Estimates, from a fitted model

Columns: ML-estimated melting temperature T_m [K]; ML-estimated atomic volume Ω [Å³]
copper stannate = 1723, 11.8
ordered CdI$_{1.5}$Cl$_{0.5}$ = 748, 33
La$_2$As$_5$Pd$_3$ = 1439, 19.9
CoSnP$_2$ = 1124, 17.0
Mo$_3$O$_4$ = 1675, 11.4
Ta$_5$Ni$_3$ = 2117, 15.2
Ge$_3$W$_2$ = 1778, 15.2
tellurium diiodide = 544, 40